FeSr2F6 (#14) by ML-r2SCAN+U -> F_vib(1000 K) -330 meV atom⁻¹
InAgGeSe4 (#82) by ML-r2SCAN+rVV10 -> average acoustic velocity 1.90 km s⁻¹
BaInGe2S6 (C2/c) by ML-r2SCAN+rVV10 -> volume-specific absorption cross-section σ_abs/V of a small sphere in H₂O (400–700 nm) 3.59 μm²/μm³
Mg5BaP4 (#164) by ML-r²SCAN -> tensile modulus 80 GPa
Li3ThP3O11 (#2) by ML-r2SCAN shifted to the HSE06 gap -> energy at which direct absorption first reaches 1 per micrometre 7.37 eV
Fe(110) on NaTaO3(120) (orthorhombic perovskite structure) by ML-r2SCAN+rVV10 -> interface spacing 1.29 Å
Mg5Ge2O8F2 (#14), evaluated at temperature T = 300 K by ML-r²SCAN -> phonon thermal conductivity (κph) 9.2 W/m·K
CrGa3Zn2O8 (#166) by ML-r2SCAN+U shifted to the HSE06 gap -> direct optical absorption coefficient α at λ = 589 nm 0.0 per μm
CaLaGa3O7 (P21) by ML-r2SCAN shifted to the HSE06 gap -> static electronic birefringence 0.029
film of B13C2(01-15) [R-3m] on Pt2Ge3(100) [Pnma] by ML-r2SCAN+rVV10 -> shortest nearest-neighbor distance across the interface 2.00 Å
Ge4Te2SeO (#146) by ML-r2SCAN and r2SCAN+rVV10 -> lattice contribution to the permittivity ε_latt 18.4
SnNa2F6 (#136) by ML-r2SCAN + spin-orbit coupling -> linear spin-splitting coefficient of the conduction band 0.0000 eV Å
AlBaIrTa (#216) by ML-r²SCAN -> mass per unit volume 9.5 g/cc
Hg4Te3S (#160) by ML-r²SCAN -> mean atomic volume 33.2 Å³ per atom
Y5Sb2O10Cl (#12) by ML-HSE06 -> estimated lowest direct bandgap 3.79 eV
BiSbPtF13 (#5) by ML-r2SCAN + spin-orbit coupling -> linear spin-splitting coefficient of the conduction band 0.1129 eV Å
Mo2SmKO8 (#82), evaluated at temperature T = 300 K by ML-r²SCAN -> lattice thermal diffusivity 1.17 mm²/s
Sn4BiCaNa (#91) by ML-DD-r2SCANH with spin-orbit coupling -> DD-r2SCANH minimum direct gap minus fundamental gap 0.079 eV
Al4In3MgCa2 (#115) by ML-r²SCAN -> universal anisotropy index A^U 0.34
Sr5Zn3Ga4Au2 (F222) by ML-r²SCAN -> atomization energy per atom with SOC 2.80 eV atom⁻¹
Fe14Ti2ScH10O29 (#55) by ML-r2SCAN+U -> separation between the lowest conduction band and the next one of the same spin 0.01 eV
Pd2CaSi5 (#71) by ML-r²SCAN -> ρλ along the most favorable axis 13.9 ×10⁻¹⁶ Ω m²
ZnAgRbTe2 (#67) by ML-r2SCAN+rVV10 -> electron density-of-states effective mass 0.50 m_0
PdPtNb2 (#123) by ML-r²SCAN -> interband ε2 at 0.75 eV 34.5